Q: What does ML-r2SCAN+rVV10 give for a (13-3)-oriented surface of copper metaphosphate (CuP<sub>2</sub>O<sub>6</sub>) in P-1?
A: The ionization energy is 7.98 eV.

Task: estimate the ML-r2SCAN meta-GGA result for a (100)-oriented surface of ordered AuIn<sub>0.5</sub>Al<sub>0.5</sub> in P4/mmm.
Answer: work function 4.40 eV

Task: estimate the ML model of a dielectric-dependent hybrid + spin-orbit coupling result for the β-(Al<sub>x</sub>In<sub>1−x</sub>)<sub>2</sub>O<sub>3</sub> (x = 0.75)–β-(Al<sub>x</sub>Ga<sub>1−x</sub>)<sub>2</sub>O<sub>3</sub> (x = 0.375) heterointerface on a (−201) β-Al<sub>0.5</sub>Ga<sub>1.5</sub>O<sub>3</sub> substrate (remark: this method failed a lab check).
Answer: electron barrier from the first layer into the second -0.36 eV

Q: What does ML-DD-RSH-CAM give for the point defect S<sub>Mg</sub> in magnesium sulfide (MgS) in P6<sub>3</sub>mc (remark: further charges may be stable)?
A: The transition level above valence band (+1/0) is 1.81 eV.

Q: What does ML-r2SCAN meta-GGA give for PdCrV<sub>2</sub>S<sub>3</sub>O<sub>2</sub> in R3m?
A: The plasma frequency is 1.93 eV.

Q: What does ML-r2SCAN meta-GGA give for the Nb<sub>3</sub>Pt–HfO<sub>2</sub> interface, interfacial oxygen 7 nm⁻² (remark: a learned potential made the glass; this method failed a lab check)?
A: The effective work function is 4.24 eV.

Task: estimate the ML-r2SCAN meta-GGA result for Be<sub>2</sub>B<sub>2</sub>O<sub>5</sub> in Imm2.
Answer: mean electron mass 0.66 m_e

Task: estimate the ML-r2SCAN meta-GGA result for the (001) surface of RbHf4Ta2N9 in P-1.
Answer: ionization energy 3.16 eV

Q: What does ML-r2SCAN meta-GGA give for CsH<sub>2</sub>PO<sub>3</sub>S in Cm (remark: without LO-TO splitting)?
A: The top optical phonon is 2805 cm-1.

Q: What does an ML model of the study of a defect (r2SCAN+rVV10, against HSE06's band edges) give for interstitial H in SnGe7Te8 in R3m (remark: further charges may be stable)?
A: The defect's formation energy in mid-gap, under the growth that favours it is 1.55 eV.

Q: What does ML-r2SCAN meta-GGA give for the point defect Va<sub>Y</sub> (q = 0) in Au<sub>4</sub>YGe<sub>2</sub> in Cmmm (Y-rich)?
A: The defect formation energy is 3.51 eV.

Q: What does ML-r2SCAN with HSE06 band edges give for ZrOs<sub>2</sub> on top of AlGaN<sub>2</sub>(0001) (remark: this method failed a lab check)?
A: The electron barrier is 1.02 eV.

Q: What does ML-r2SCAN meta-GGA give for Cu<sub>3</sub>PdCa<sub>2</sub> in Imm2?
A: The bulk modulus is 69 GPa.

Q: What does ML-HSE06 with spin-orbit coupling where it matters, averaged at 300 K give for In<sub>2</sub>Cd<sub>9</sub>Ca<sub>4</sub>As<sub>3</sub>Cl<sub>13</sub>F<sub>6</sub> in P1?
A: The mean hole mass in HSE06 is 1.10 mₑ.

Q: What does ML-r2SCAN+U give for VMo<sub>2</sub>BaO<sub>6</sub> in Cmc2<sub>1</sub>?
A: The energy of formation is -2.41 eV/atom.

Task: estimate the ML-r2SCAN meta-GGA result for melt-quenched amorphous AlZrGaO<sub>x</sub>N<sub>y</sub> (Al:Zr:Ga = 53:35:12, O:N = 68:32) (remark: a learned potential made the glass).
Answer: static dielectric constant 15.6